Sr2C2S [C2/m]
functional: ML-r2SCAN + spin-orbit coupling
spin splitting Δ_CB: 0.0 meV

BaRaLaSi4BiO13 [C2/c, No. 15]
functional: ML-r2SCAN + spin-orbit coupling
spin splitting Δ_CB: 0.0 meV

Cs3Ca2PaSe6 [C2/m, No. 12]
functional: ML-r2SCAN + spin-orbit coupling
spin splitting Δ_CB: 0.0 meV

Na2Ti2O5 [Pna21, No. 33]
functional: ML-r2SCAN + spin-orbit coupling
spin splitting Δ_CB: 0.0 meV

K3(Mg12H12)At [R-3m, No. 166]
functional: ML-r2SCAN + spin-orbit coupling
spin splitting Δ_CB: 0.0 meV

Cs2PaSeBr5 [R3, No. 146]
functional: ML-r2SCAN + spin-orbit coupling
spin splitting Δ_CB: 3.8 meV

Sr3ZrF10 [Cmcm]
functional: ML-r2SCAN + spin-orbit coupling
spin splitting Δ_CB: 0.0 meV

KGeH [P21/m, No. 11]
functional: ML-r2SCAN + spin-orbit coupling
spin splitting Δ_CB: 0.0 meV

Ba14CaHf3As13P [Cc, No. 9]
functional: ML-r2SCAN + spin-orbit coupling
spin splitting Δ_CB: 0.2 meV

S15H15Cl3O [P21, No. 4]
functional: ML-r2SCAN + spin-orbit coupling
spin splitting Δ_CB: 0.2 meV

Ca9In10Si12O48 [Pca21, No. 29]
functional: ML-r2SCAN + spin-orbit coupling
spin splitting Δ_CB: 0.0 meV

ZnGeF4 [P1, No. 1]
functional: ML-r2SCAN + spin-orbit coupling
spin splitting Δ_CB: 4.3 meV

RbH2PO4 [Pmmm, No. 47]
functional: ML-r2SCAN + spin-orbit coupling
spin splitting Δ_CB: 0.0 meV

RbZn4Rh5Se11S [C2/m]
functional: ML-r2SCAN + spin-orbit coupling
spin splitting Δ_CB: 0.0 meV

Sr3LiAl5Pb3Se14 [R-3m, No. 166]
functional: ML-r2SCAN + spin-orbit coupling
spin splitting Δ_CB: 0.0 meV

FeHg4Al9Si9O36 [P2, No. 3]
functional: ML-r2SCAN + spin-orbit coupling
spin splitting Δ_CB: 0.0 meV